Predictions of a model fitted to DFT for materials that may not exist (not first-principles results).

F₂Rh₄AlSr₃ (#115), neutral aluminum monovacancy, Al-rich regime; ML-r²SCAN; defect formation enthalpy ΔHf 3.52 eV
CaLa₂Te₄ (#8), neutral tellurium monovacancy, Te-rich regime; ML-r2SCAN+rVV10; defect formation enthalpy ΔHf 3.62 eV